Task: estimate the ML-r2SCAN meta-GGA result for MgCoRhGa [F-43m].
Answer: compression modulus 134 GPa

Q: What does ML-r2SCAN meta-GGA give for Y2RbPb3 [#65]?
A: The compression modulus is 37.2 GPa.

Q: What does ML-r2SCAN meta-GGA give for Nb9Ni4Ge [#140]?
A: The compression modulus is 202 GPa.

Q: What does ML-r2SCAN meta-GGA give for SrCa10Mg2Co2N10 [#108]?
A: The compression modulus is 80 GPa.